| formula | symmetry | method | result |
|---|---|---|---|
| Ti<sub>4</sub>Si<sub>3</sub>As<sub>3</sub>Pt<sub>7</sub> | No. 141 | ML-r²SCAN | mean linear thermal expansion at 300 K 7.8 ppm/K |
| intermetallic CuAu<sub>9</sub>In<sub>2</sub> | No. 162 | ML-r²SCAN | mean linear thermal expansion at 300 K 20.1 ppm/K |
| hafnium molybdenum selenide Hf<sub>3</sub>MoSe<sub>8</sub> | No. 187 | ML-r2SCAN+rVV10 | mean linear thermal expansion at 300 K 10.1 ppm/K |
| TbRaO3 | I4/mcm | ML-r2SCAN, quasi-harmonic to first order | mean linear thermal expansion at 300 K by r2SCAN 12.9 10⁻⁶/K |
| Sr<sub>10</sub>BiPRh<sub>4</sub> | No. 70 | ML-r²SCAN | mean linear thermal expansion at 300 K 15.0 ppm/K |
| MgV3P2 | C2/m | ML-r2SCAN, quasi-harmonic to first order | mean linear thermal expansion at 300 K by r2SCAN 9.7 10⁻⁶/K |
| tantalum nickel selenide TaNi<sub>2</sub>Se<sub>3</sub> | No. 11 | ML-r²SCAN | mean linear thermal expansion at 300 K 14.7 ppm/K |
| NbVAl6 | P4/mmm | ML-r²SCAN | mean linear thermal expansion at 300 K 9.1 ppm/K |
| intermetallic In<sub>2</sub>NiOs | No. 129 | ML-r2SCAN, quasi-harmonic to first order | mean linear thermal expansion at 300 K by r2SCAN 12.1 10⁻⁶/K |
| TaBa3 | Pm-3m | ML-r²SCAN | mean linear thermal expansion at 300 K 17.6 ppm/K |
| intermetallic Pd<sub>12</sub>Cu<sub>3</sub>In | No. 123 | ML-r2SCAN+rVV10, quasi-harmonic to first order | mean linear thermal expansion at 300 K by r2SCAN 12.5 10⁻⁶/K |
| intermetallic MgCu | No. 129 | ML-r2SCAN, quasi-harmonic to first order | mean linear thermal expansion at 300 K by r2SCAN 19.2 10⁻⁶/K |
| intermetallic Mg<sub>8</sub>AgIn<sub>2</sub> | No. 123 | ML-r²SCAN | mean linear thermal expansion at 300 K 19.5 ppm/K |
| intermetallic HfFeIrRh | No. 38 | ML-r²SCAN | mean linear thermal expansion at 300 K 8.3 ppm/K |
| intermetallic RuGa | No. 123 | ML-r²SCAN | mean linear thermal expansion at 300 K 9.6 ppm/K |
| iron bismuth oxide Fe<sub>4</sub>Bi<sub>2</sub>O<sub>9</sub> | No. 157 | ML-r²SCAN | mean linear thermal expansion at 300 K 6.1 ppm/K |